aluminum tantalate (1 1 0) (I41md, No. 109), from the bulk band edges by ML-hybrid DFT (HSE06) -> ionization energy 8.7 eV
W3Ti in contact with Al2O3 by ML-DFT (r2SCAN) (remark: a learned potential made the glass) -> unrelaxed work of separation 3.0 J/m²
TaB on top of ZnSe (001) by ML-DFT (r2SCAN) -> interface energy 1.9 J/m²
Tb-Hf-Ir compound Tb2Hf2Ir3 (C2/m, No. 12), Ir vacancy hopping, path: the easiest by ML-r2SCAN on a learned potential's paths -> migration barrier 2.3 eV
amorphous Zr0.9Si0.1O1.45N0.36 on monolayer WS2 by ML-r2SCAN with hybrid band edges (remark: a learned potential made the glass; this method failed a lab check) -> electron barrier 1.3 eV
Ce2Pd3Si3 (Pmmn), (100) surface by ML-DFT (r2SCAN) -> work function 3.7 eV
Sc-W-Al compound Sc2WAl3 (P63/mmc, No. 194) by ML-DFT (r2SCAN) -> phonon-limited resistivity at 300 K 42 μΩ cm
SiC2 (P43212), (101) surface by an ML model of the study of adsorption in HSE06+D4 (starting from r2SCAN's structures) -> adsorption energy of H by HSE06+D4 -1.3 eV
NbN (100) [Fm-3m] deposited on Cu3PSe4 (010) [Pmn21], fit 2 by ML-r2SCAN+rVV10 (remark: this method failed a lab check) -> work of separation 1.2 J/m²
amorphous W–Si–Mg–O (18.3 at.% W, 7 at.% Si, 2.8 at.% Mg and 71.8 at.% O) by ML-r2SCAN+rVV10 (remark: a learned potential made the glass) -> Young's modulus 41 GPa
ordered CaTe0.25S0.75 (Pm-3m, No. 221) by ML-hybrid DFT (HSE06) -> estimated band gap 2.6 eV
Co3Al9Si (P63/mmc), neutral Si vacancy, Si-rich by ML-DFT (r2SCAN) -> formation energy 1.1 eV
W-doped Al at 550 K by ML-DFT (r2SCAN) -> free energy of segregation to grain boundaries -0.4 eV
In (101) [I4/mmm]/FeGa3 (001) [P42/mnm] by ML-r2SCAN+rVV10 with HSE06 band edges (remark: this method failed a lab check) -> electron barrier 0.4 eV
V3(PO4)2 (P21/c), neutral O vacancy, O-rich by ML-r2SCAN+U -> formation energy 4.7 eV
SnS (100) [Pnma] with a BeS (110) [F-43m] overlayer by ML-r2SCAN+rVV10 with HSE06 band edges -> valence offset (film less substrate) -2.4 eV
VPt3 on top of c-BN (001) by ML-r2SCAN with HSE06 band edges (remark: this method failed a lab check) -> electron barrier 3.4 eV
tin (I41/amd, No. 141), dilute solid solution of ruthenium by ML-DFT (r2SCAN) -> heat of solution from its element 1.0 eV
amorphous Si–Zr–Hf–O (15.3 at.% Si, 9.3 at.% Zr, 8.7 at.% Hf and 66.7 at.% O) by ML-r2SCAN+rVV10 (remark: a learned potential made the glass) -> density 4.8 g/cm³
Nb(110) on TaB(111) (CrB structure) by ML-r2SCAN+rVV10 (remark: this method failed a lab check) -> work of separation 4.8 J/m²
Tb0.7La0.3O1.5 on top of GaN by ML-r2SCAN with hybrid band edges (remark: a learned potential made the glass; this method failed a lab check; 4f levels left out) -> electron barrier 1.4 eV
K2C9 (P6/mmm), (0001) surface by ML-r2SCAN+rVV10 -> surface energy 0.2 J/m²
Hf4TiSi3O2 (P-6c2), (11-20) surface by ML-DFT (r2SCAN) -> adsorption energy of H by r2SCAN -1.1 eV
Ba6Nb2O11 (barium niobium oxide) (P1, No. 1) by ML-DFT (r2SCAN) (remark: without LO-TO splitting) -> highest zone-center phonon 755 cm⁻¹